These calculated values have been blurred a little, so none is exact

compound & space group & system & theory & remark & result \\
\hline
wurtzite GaN & - & nearest-neighbor pair of a F_i interstitial and Sc substituting for Ga & approximate HSE06 & Sc_Ga–F_i(+1) can rearrange into a lower defect; Sc_Ga–F_i can rearrange into a lower defect; the host may rearrange around Sc_Ga–F_i(+1) & transition level above valence band (+1/-1) 0.36 eV \\
wurtzite AlN & P63mc & first-neighbour pair formed by Y occupying one Al site and a single N interstitial & approximate HSE06 & - & +2/+1 thermodynamic level (from VBM) 1.18 eV \\
monoclinic HfO2 & P21/c & nearest-neighbor pair of Zr substituting for Hf and Ti replacing a Hf atom & approximate HSE06 & - & transition level above valence band (+1/0) -0.13 eV \\
monoclinic ZrO2 & - & F_O-H_i pair & approximate HSE06 & at or just beyond a band edge in HSE06 & thermodynamic charge transition level (0/-2) from the valence band 5.12 eV \\
α-Al2O3 & - & nearest-neighbor pair of an aluminum vacancy and substitutional hafnium on the aluminum sublattice & approximate HSE06 & - & transition level for -1/-2 relative to the VBM 1.77 eV \\
Hf0.5Zr0.5O2 in hafnia's polar orthorhombic form, with Hf and Zr in alternate (001) planes & - & 1NN complex of F at a site normally held by O with Ga occupying one Hf site & approximate HSE06 & - & (+1/0) level measured from the valence band maximum 0.57 eV \\
monoclinic Ga2O3 & - & S atom occupying an O site beside C replacing an O atom & approximate HSE06 & - & transition level above valence band (+2/0) 2.36 eV \\